Machine-learning estimates, not calculations

| Formula | Theory | Remark | Ideal work of separation [J/m²] |
|---|---|---|---|
| trigonal ZrSe2 (0001) on a hexagonal MoS2 (0001) substrate | surrogate r2SCAN+rVV10 | - | 0.3 |
| cubic V (100) on a rhombohedral BaTiO3 (11-20) substrate | surrogate r2SCAN+rVV10 | this method failed a lab check: work of separation | 2.19 |
| Pnma SrH2(011) on R-3m CuGaO2(01-12) | surrogate r2SCAN+rVV10 | - | 1.09 |
| Fm-3m Rh(110) on Fm-3m ThP(100) | surrogate r2SCAN+rVV10 | - | 3.62 |
| monoclinic Cu6Sn5 (110) on a TiSi2 (010) [Cmcm] substrate | surrogate r2SCAN+rVV10 | - | 2.51 |
| Fm-3m Rh(111) on Fm-3m TaC(100) | surrogate r2SCAN+rVV10 | - | 3.64 |
| Ni(001) on SnO(001) (litharge structure) | surrogate r2SCAN+rVV10 | this method failed a lab check: a work of adhesion's change between two substrates | 2.07 |
| orthorhombic TiSi (210) on a cubic Rb2SnCl6 (100) substrate | surrogate r2SCAN+rVV10 | this method failed a lab check: work of separation | 0.37 |
| orthorhombic CaH2 (100) on a cubic CaO (100) substrate | surrogate r2SCAN+rVV10 | - | 1 |
| trigonal Ti2O (0001) on a tetragonal Cu2HgSiTe4 (001) substrate | surrogate r2SCAN+rVV10 | this method failed a lab check: work of separation | 2.65 |
| N-terminated antiperovskite-type Ti3AlN (001) with a Sr (001) overlayer | surrogate r2SCAN+rVV10 | this method has passed no lab check, and failed one on pairs that react | 1.11 |
| orthorhombic LaCrO3 (001) on a hexagonal ZnO (11-20) substrate | surrogate r2SCAN+rVV10 | - | 1.57 |
| hexagonal LiPd (10-10) on a cubic Rb2SnCl6 (110) substrate | surrogate r2SCAN+rVV10 | this method failed a lab check: work of separation | 1.26 |
| trigonal AgScSe2 (10-14) on a cubic MnSe (100) substrate | surrogate r2SCAN+rVV10 | - | 0.84 |
| rock salt-type LiCl (001) with an Y (0001) overlayer | surrogate r2SCAN+rVV10 | this method failed a lab check: a work of adhesion's change between two substrates | 0.45 |
| tetragonal Mo2N (101) on a trigonal SrMg2Sb2 (0001) substrate | surrogate r2SCAN+rVV10 | this method failed a lab check: work of separation | 2.14 |